C15H14Ti2 (P-1) was studied in ML-r²SCAN+rVV10, where its hole mass equals 10.8 m₀. Ba3Pb2O7 (I4/mmm) was studied in ML-r²SCAN, where its hole mass equals 1.75 m₀. Within ML-r²SCAN+rVV10, ZnAl4P4S (R3m) is found to have a hole mass of 0.77 m₀. Within ML-r²SCAN+rVV10, Ca4CdSe5 (R3m) is found to have a hole mass of 2.04 m₀. Within ML-r²SCAN+U, SrLaMnSnO6 (P1) is found to have a hole mass of 1.19 m₀. Within ML-r²SCAN, CsBr2F7 (P21/c) is found to have a hole mass of 17.2 m₀. BRhF6 (R-3) was studied in ML-r²SCAN, where its hole mass equals 10.4 m₀. Within ML-r²SCAN+rVV10, Ni6H4Ag2AsNO6 (P21) is found to have a hole mass of 3.21 m₀. Within ML-r²SCAN, Ca3MgGa4N6 (C2/c) is found to have a hole mass of 0.95 m₀. Rb6Er4Cl9F9 (P-3m1) was studied in ML-HSE06 with spin-orbit coupling where it matters, averaged at 300 K, where its avg. m_h* at the HSE06 level equals 4.5 m₀. Ge(IO3)4 (Cm) was studied in ML-r²SCAN+rVV10, where its hole mass equals 4.1 m₀. Within ML-r²SCAN+rVV10, averaged at 300 K, C26H26Cu2N8O8 (P-1) is found to have an average hole effective mass of 14.3 m₀. Within ML-r²SCAN+rVV10, Ge20H15N3Te2 (P-1) is found to have a hole mass of 1.06 m₀. Within ML-r²SCAN, RaRuO4 (Pnma) is found to have a hole mass of 16.4 m₀. SrSn2P2 (P42mc) was studied in ML-r²SCAN+rVV10, where its hole mass equals 0.37 m₀. Be8Si3GeN8O4 (C2/m) was studied in ML-r²SCAN, where its hole mass equals 1.22 m₀. Sr4PuCu3O9 (Amm2) was studied in ML-r²SCAN, where its hole mass equals 1.25 m₀. MnWO4 (manganese(II) tungstate) (C2/c) was studied in ML-r²SCAN+U, where its hole mass equals 3.6 m₀. Rb2Li3Br5 (C2/m) was studied in ML-r²SCAN+rVV10, where its hole mass equals 2.18 m₀. Within ML-r²SCAN+rVV10, Cs4LiKAs2 (P-6m2) is found to have a hole mass of 2.77 m₀. Tl3CeSb2Se6 (Cmcm) was studied in ML-r²SCAN+rVV10, where its hole mass equals 7.7 m₀. Tb3SbO7 (Cmcm) was studied in ML-r²SCAN, where its hole mass equals 1.55 m₀. Li2B3ON3 (Pmm2) was studied in ML-r²SCAN, where its hole mass equals 0.85 m₀. Within ML-r²SCAN, ThIn5Cu3O10 (P63/mmc) is found to have a hole mass of 4.5 m₀.